Within ML-DFT-r2SCAN, the interface between PtTe2 and 4H-SiC (0001) is found to have an interface energy of 1.04 J/m².